Machine-learning estimates, not calculations

With ML-estimated HSE, we obtain for the Cr–F complex (Cr_i–F_O) in cubic Sc2O3 [Ia-3, no. 206] a pairing energy (neutral defects, positive = bound) of 0.69 eV.
With estimated HSE, we obtain for Al on Zr's site next to a vacancy of O in HfZrO4 [Pc] (an ordered alloy) a pairing energy (Al_Zr[0] + V_O[2+] ⇌ (Al_Zr–V_O)[2+], positive = bound) of 0.83 eV.
Calculations on the Co–P complex (Co_i–P_Si) in diamond cubic Si [Fd-3m, no. 227] with ML-predicted HSE yield a pairing energy (neutral defects, positive = bound) of 0.24 eV.
With ML-estimated HSE, we obtain for an interstitial vanadium atom complexed with a substitutional O impurity at the Se site in 2H-WSe2 a pairing energy (O_Se[0] + vanadium_i[+] ⇌ (O_Se–vanadium_i)[+], positive = bound) of 0.13 eV.